ML estimates for materials that may not exist (not calculations).

ML-r²SCAN predicts that monoclinic MgNi<sub>3</sub>Ge<sub>2</sub> (space group C2/m) has a sunlight absorbed by an opaque piece of 40.5 %.

ML-r²SCAN gives orthorhombic Mg<sub>4</sub>Ga<sub>6</sub>Sb<sub>3</sub>Pd<sub>2</sub>Au<sub>2</sub> (space group Pmmn) a lowest plasmon of 13.8 eV.

ML-r²SCAN gives hexagonal ZnIr<sub>2</sub>Mg<sub>3</sub>Y<sub>3</sub> (space group P-62m) an interband ε2 (2 eV) of 20.9.

ML-r²SCAN predicts that tetragonal Sn<sub>2</sub>CuCoZr<sub>2</sub> (space group I-42d) (at T = 300 K) has a lattice thermal conductivity of 12.8 W/(m K).